Output of a DFT surrogate for known or invented materials (not calculations).

ML-r2SCAN gives Cu4Au3As (space group Immm, No. 71) an elastic stiffness C11 of 176 GPa.
ML-r2SCAN+rVV10 gives Zr2Te3 (space group P2_1/m, No. 11) an elastic stiffness C11 of 81 GPa.
ML-r2SCAN predicts that MgPt6Mn (space group P4/mmm, No. 123) has an elastic stiffness C11 of 295 GPa.
ML-r2SCAN gives YWPdAu (space group P4mm) an elastic stiffness C11 of 208 GPa.